# Surrogate-model predictions

In0.625Ga0.375As0.875P0.125/In0.125Ga0.875As on GaAs(001) / ML-HSE06+SOC (remark: this method failed a lab check) / conduction band offset ΔEc (positive if lower in In0.625Ga0.375As0.875P0.125) 0.26 eV
TlLuW2O8 (C2/c) / ML-r2SCAN / estimated E_gap 3.36 eV
SiHgO2Cl (P21/m) / ML-r²SCAN+D4 / E_f -1.85 eV per atom
amorphous Hf81Zn19 oxide / ML-r²SCAN with HSE06's shift (remark: a learned potential made the glass; this method failed a lab check) / estimated Eg (Tauc) 5.25 eV